Within ML-r²SCAN+rVV10, a-SiWAlOx (Si:W:Al = 72:14:14) (remark: a learned potential made the glass) is found to have a mass density of 2.92 g/cc.
Within ML-r²SCAN+rVV10, amorphous Ge60Ti24Hf10Bi6 oxide (remark: a learned potential made the glass) is found to have a mass density of 4.64 g/cc.
a-Si–Te–Se (8 at.% Si, 91 at.% Te and 1 at.% Se) was studied in ML-r²SCAN+rVV10 (remark: a learned potential made the glass), where its mass density equals 5.43 g/cc.
amorphous Sb49Ge8S43 was studied in ML-r²SCAN+rVV10 (remark: a learned potential made the glass), where its mass density equals 4.60 g/cc.
amorphous Zn53Ti18Sn18Al11 oxide was studied in ML-r²SCAN+rVV10 (remark: a learned potential made the glass), where its mass density equals 5.31 g/cc.
Within ML-r²SCAN+rVV10, a-Hf–Te–Se–S (19 at.% Hf, 54 at.% Te, 11 at.% Se and 16 at.% S) (remark: a learned potential made the glass) is found to have a mass density of 6.14 g/cc.
amorphous In44Hf27Si19Zn10 oxide was studied in ML-r²SCAN+rVV10 (remark: a learned potential made the glass), where its mass density equals 6.65 g/cc.
a-Si-Mg-La-O-N (cation ratio Si:Mg:La = 79:12:9, N/(N+O) = 0.32) was studied in ML-r²SCAN+rVV10 (remark: a learned potential made the glass), where its mass density equals 3.12 g/cc.
amorphous Zn76Ge21Al3 oxide was studied in ML-r²SCAN+rVV10 (remark: a learned potential made the glass), where its mass density equals 5.17 g/cc.
Within ML-r²SCAN+rVV10, a-Si-Y-O-N (cation ratio Si:Y = 72:28, N/(N+O) = 0.34) (remark: a learned potential made the glass) is found to have a mass density of 3.49 g/cc.
Within ML-DFT (r2SCAN), Co–Zr–W metallic glass (77 at.% Co, 14 at.% Zr and 9 at.% W) (remark: a learned potential made the glass) is found to have a mass density of 9.68 g/cc.
Within ML-r²SCAN+rVV10, a-InSiSnOx (In:Si:Sn = 58:29:13) (remark: a learned potential made the glass) is found to have a mass density of 5.55 g/cc.
a-Ge–As–S (11 at.% Ge, 24 at.% As and 65 at.% S) was studied in ML-r²SCAN+rVV10 (remark: a learned potential made the glass), where its mass density equals 2.86 g/cc.
a-Ti-Ca-O-N (cation ratio Ti:Ca = 56:44, N/(N+O) = 0.47) was studied in ML-r²SCAN+rVV10 (remark: a learned potential made the glass), where its mass density equals 3.52 g/cc.
Within ML-r²SCAN+rVV10, amorphous Si59Na25Al16 oxide (remark: a learned potential made the glass) is found to have a mass density of 2.35 g/cc.
Mn–Zr–Sb metallic glass (78 at.% Mn, 12 at.% Zr and 10 at.% Sb) was studied in ML-DFT (r2SCAN) (remark: a learned potential made the glass), where its mass density equals 6.36 g/cc.
Within ML-r²SCAN+rVV10, a-In-Zn-Sn-O (cation ratio In:Zn:Sn = 52:24:24) (remark: a learned potential made the glass) is found to have a mass density of 6.60 g/cc.
Within ML-r²SCAN+rVV10, a-Zr-Lu-Y-Al-O-N (cation ratio Zr:Lu:Y:Al = 44:20:18:18, N/(N+O) = 0.32) (remark: a learned potential made the glass) is found to have a mass density of 5.92 g/cc.
a-In–As–Te (5 at.% In, 17 at.% As and 78 at.% Te) was studied in ML-r²SCAN+rVV10 (remark: a learned potential made the glass), where its mass density equals 5.62 g/cc.
Within ML-DFT (r2SCAN), a-Zr–Co–B (15 at.% Zr, 3 at.% Co and 82 at.% B) (remark: a learned potential made the glass) is found to have a mass density of 5.50 g/cc.
a-Ge–Te (55 at.% Ge and 45 at.% Te) was studied in ML-r²SCAN+rVV10 (remark: a learned potential made the glass), where its mass density equals 5.50 g/cc.
Within ML-r²SCAN+rVV10, a-Al-Lu-O-N (cation ratio Al:Lu = 86:14, N/(N+O) = 0.5) (remark: a learned potential made the glass) is found to have a mass density of 4.23 g/cc.
Within ML-r²SCAN+rVV10, amorphous Si21In4Se66Te9 (remark: a learned potential made the glass) is found to have a mass density of 3.92 g/cc.
a-La–Se–S (30 at.% La, 16 at.% Se and 54 at.% S) was studied in ML-r²SCAN+rVV10 (remark: a learned potential made the glass), where its mass density equals 5.00 g/cc.
a-SiBaBZrOx (Si:Ba:B:Zr = 37:32:25:6) was studied in ML-r²SCAN+rVV10 (remark: a learned potential made the glass), where its mass density equals 3.75 g/cc.
Within ML-r²SCAN+rVV10, amorphous zirconium hafnium titanium oxide (Zr0.48Hf0.32Ti0.2O2) (remark: a learned potential made the glass) is found to have a mass density of 6.52 g/cc.
a-In–Te–Se (12 at.% In, 47 at.% Te and 41 at.% Se) was studied in ML-r²SCAN+rVV10 (remark: a learned potential made the glass), where its mass density equals 5.42 g/cc.
a-Ga–As–Te–S (23 at.% Ga, 37 at.% As, 16 at.% Te and 24 at.% S) was studied in ML-r²SCAN+rVV10 (remark: a learned potential made the glass), where its mass density equals 4.49 g/cc.
a-Sb–Te–Se (46 at.% Sb, 10 at.% Te and 44 at.% Se) was studied in ML-r²SCAN+rVV10 (remark: a learned potential made the glass), where its mass density equals 5.45 g/cc.
a-NaBZrYOx (Na:B:Zr:Y = 34:25:23:18) was studied in ML-r²SCAN+rVV10 (remark: a learned potential made the glass), where its mass density equals 3.81 g/cc.
Within ML-r²SCAN+rVV10, a-BiZrTiOx (Bi:Zr:Ti = 44:41:15) (remark: a learned potential made the glass) is found to have a mass density of 6.81 g/cc.
Co–Y–B metallic glass (63 at.% Co, 20 at.% Y and 17 at.% B) was studied in ML-DFT (r2SCAN) (remark: a learned potential made the glass), where its mass density equals 6.90 g/cc.